Surrogate-model predictions

Compound & Functional & Remark & Work of separation W_sep [J m⁻²] \\
\hline
Pm-3m YMg(100) on P-3m1 Nd2O3(01-11) & ML-predicted r²SCAN+rVV10 & this method failed a lab check: work of separation & 1.51 \\
Ni3Si(110) (Pm-3m) deposited on TiN(100) (Fm-3m) & ML-predicted r²SCAN+rVV10 & - & 2.8 \\
F-43m InSb(110) on Pm-3m RbCaF3(110) & ML-predicted r²SCAN+rVV10 & - & 0.67 \\
Fm-3m Yb(100) on Im-3m Fe(110) & ML-predicted r²SCAN+rVV10 & - & 2.54 \\